## orthorhombic Zn2SnO4 (Cmmm, orthorhombic), interstitial hydrogen (H_{i})
ML-r2SCAN with HSE06 band edges results
remark: further charges may be stable
transition level above valence band (+1/0): 2.45 eV

## interface between iron(110) and rock salt-type potassium bromide (001)
ML-r2SCAN+rVV10 results
remark: this method failed a lab check
work of separation: 0.50 J/m²

## rhombohedral Ni4Zn (R-3m, rhombohedral), (01-12) surface plane
ML-r2SCAN+rVV10 results
surface energy: 2.39 J/m2

## monoclinic GaB2P3 (Cc, monoclinic)
ML-r²SCAN results
bulk modulus: 133 GPa

## amorphous B45Si32Al23 oxide
ML-r2SCAN with HSE06's shift results
remark: a learned potential made the glass; this method failed a lab check
predicted Tauc gap: 7.30 eV

## cubic Mg2TiO4 (Fd-3m, cubic), calculated at 300 K
ML-r2SCAN+U results
isotopically pure lattice thermal conductivity: 29.4 W/(m K)

## monoclinic Rb3YF7 (Cm, monoclinic)
ML-r²SCAN results
hole mass: 14.3 m_e

## amorphous Ti–W–B (37 at.% Ti, 19 at.% W and 44 at.% B)
ML-r²SCAN results
remark: a learned potential made the glass
formation energy: -0.37 eV/atom

## monoclinic MnZn2GeO2F6 (P21, monoclinic)
ML-r2SCAN+U results
bulk modulus: 97 GPa

## orthorhombic Zr10In3Sb3 (Fmm2, orthorhombic)
ML-r²SCAN results
bulk modulus: 111 GPa

## dititanium nitride/gallium phosphide (001)
ML-r2SCAN with HSE06 band edges results
remark: this method failed a lab check
electron barrier: 1.14 eV

## RbTl2NpCl6 (R3)
ML-HSE06 results
predicted band gap: 3.69 eV

## Mg2SnSe4 (Pnma), (010) surface
ML-r2SCAN+rVV10 results
surface energy: 0.57 J/m2

## TiN (Imm2), (150) surface
ML-PBEsol results
surface energy: 2.24 J/m2

## Lu2MgSnO6 (R-3)
ML-HSE06 results
predicted band gap: 5.41 eV

## Hf3CdB4 (P3m1)
ML-r²SCAN results
predicted band gap: 0.00 eV

## interface between chromium(110) and berlinite-type gallium phosphate (01−12)
ML-r2SCAN+rVV10 results
remark: this method failed a lab check
work of separation: 2.05 J/m²

## amorphous N57Co18B18Zn7
ML-r²SCAN results
remark: a learned potential made the glass; the modulus is about 15% above a fully relaxed glass's
Young's modulus: 101 GPa

## HfB2 on Si(111)
ML-r2SCAN with HSE06 band edges results
remark: this method failed a lab check
electron barrier: 0.45 eV

## Nb3W4Mo (P4/mmm), (211) surface
an ML model of the study of adsorption in HSE06+D4 (starting from r2SCAN's structures) results
adsorption energy of H by HSE06+D4: -1.13 eV

## orthorhombic NaSb (P212121, orthorhombic), (1 0 1) surface plane
ML-r2SCAN+rVV10 results
ionization energy: 3.29 eV

## monoclinic Au2MgSiSeS3 (Cm, monoclinic), substitutional nitrogen on the selenium site (NSe)
ML-r2SCAN with HSE06 band edges results
remark: further charges may be stable
transition level above valence band (0/-1): 0.25 eV

## interface between CuAu(101) and baryte-type barium sulfate (100)
ML-r2SCAN+rVV10 results
remark: this method failed a lab check
work of separation: 0.47 J/m²

## Sb(0001) on Mo2N(100) (anti-anatase structure)
ML-r2SCAN+rVV10 results
remark: this method failed a lab check
work of separation: 1.43 J/m²